Approximate values from a learned model for materials that may not exist (not first-principles results).

compound	space group	system	functional	remark	result
RuH3	Cmcm	-	ML-r2SCAN+rVV10	-	E_form 0.07 eV/atom
AlPSe4	I-4	at 300 K	ML-r2SCAN+rVV10	-	isotopically pure κ_ph 4.0 W m⁻¹ K⁻¹
single-layer SnS/Zn(0001)	-	-	ML-r2SCAN+rVV10	-	unrelaxed work of adhesion 0.54 J m-2
As4 Ba6 Cl2 O1 Ra2	P-1	-	ML-r2SCAN+rVV10	-	m_h 2.51 m_0
amorphous In54Zn25Si18Se3 oxide	-	-	ML-r2SCAN+rVV10	a learned potential made the glass	formation energy per atom -2.00 eV/atom
Br2 H1 La1	P63/mmc	-	ML-r2SCAN+rVV10	-	direction-averaged phonon thermal conductivity of the isotopically pure crystal at 300 K from the Boltzmann transport equation with r2SCAN 6.7 W m⁻¹ K⁻¹
Na2 Sr1 Te2	P-3m1	-	ML-r2SCAN+rVV10	-	m_h 0.97 m_0
Al4 S7 Sr1	P-1	-	ML-r2SCAN+rVV10	-	rigidity modulus 18.5 GPa
Pt(001) on a B-terminated ScB2(11−21) substrate	-	-	ML-r2SCAN+rVV10	this method failed a lab check	work of separation W_sep 4.94 J m-2
Ge3 Hf3 Ni2 (001)	Cmcm	-	ML-r2SCAN	-	electron work function 4.19 eV
Hf2 O5 Rb2	C2/m	-	ML-r2SCAN0	-	static k value 9.8
crystalline V3AlN4/a-ZrO2, with 7 O/nm² at the interface	-	-	ML-r2SCAN	a learned potential made the glass	unrelaxed W_sep 4.46 J m-2
single-layer ZrSe2/AuAl2(111)	-	-	ML-r2SCAN+rVV10	-	unrelaxed work of adhesion 0.85 J m-2
Cu3 Si1 Te1	P213	-	ML-HSE06	-	estimated electronic band gap 0.00 eV
Ba2 Fe1 Ho3 O13 W2	P21	-	ML-HSE06	4f levels left out	estimated electronic band gap 1.29 eV
a-Al21Se59S20 (at.%)	-	-	ML-r2SCAN+rVV10	a learned potential made the glass	dens. 3.58 g/cc
Cr3 Mn1 Ni3 Ru1	C2/m	-	ML-r2SCAN	-	E_form 0.01 eV/atom
NiAl(110) on MgO(110) (rock salt structure)	-	-	ML-r2SCAN+rVV10	this method failed a lab check	work of separation W_sep 1.98 J m-2
LaSb3O9	Cmcm	Pd on La's site, in the growth that favours it most	ML-r2SCAN with HSE06 band edges	further charges may be stable	E_form (E_F at midgap) 2.83 eV
Nb(110) on a corundum-structured Ga2O3(11−20) substrate	-	-	ML-r2SCAN+rVV10	this method failed a lab check	work of separation W_sep 3.14 J m-2
B2 Be2 Cl9 Cu2 La1 S1	P1	-	ML-HSE06	-	estimated electronic band gap 3.78 eV
Ca1 Cd1 O2 Se2 Sr2	P3m1	Cd–Ca exchange defect, charge: 0	ML-r2SCAN	-	antisite pair formation energy (nearby sites) 1.21 eV
Cr4 Sc1 W1	F-43m	-	ML-r2SCAN	-	rigidity modulus 85 GPa
InP0.0625As0.9375/ZnTe0.875Se0.125 heterojunction, strained to InAs0.9375P0.0625 (110)	-	-	ML-HSE06 + SOC	this method failed a lab check	band offset CBM(ZnSe0.125Te0.875) − CBM(InAs0.9375P0.0625) 1.34 eV
Al2ScO5	Cmcm	neutral O vacancy, O-rich	ML-r2SCAN	-	defect formation energy -0.23 eV
Cu2 Mg11 S12	P-3m1	sulfur interstitial (S_{i})	ML-HSE06	further charges may be stable	(+/0) CTL above the VBM 0.24 eV
a-Sc79H21 (at.%, 2.319 g/cm3)	-	-	ML-r2SCAN	a learned potential made the glass	static dielectric constant 15.3
amorphous Ge42W32Al26 oxide	-	-	ML-r2SCAN+rVV10	a learned potential made the glass	dens. 4.29 g/cc
Cd1 P2 Sr2	P-4	-	ML-optB86b-vdW	-	E_form -0.95 eV/atom
Mo	Im-3m	dilute Ru impurity	ML-r2SCAN	-	solution energy referenced to the solute's elemental chemical potential 0.60 eV
amorphous As19S81	-	-	an ML model of a learned potential	-	dens. 2.43 g/cc
ZrZn deposited on α-Ga2O3(11-20)	-	-	ML-r2SCAN	-	areal energy density of the interface -4.03 J m-2